Neural-network predictions for known or invented materials (not first-principles results).

compound, method, remark, n-type Schottky barrier height [eV]
TiAl(110) contact on GaP(111)B, ML-r²SCAN+rVV10 with HSE06 band edges, this method failed a lab check, 1.43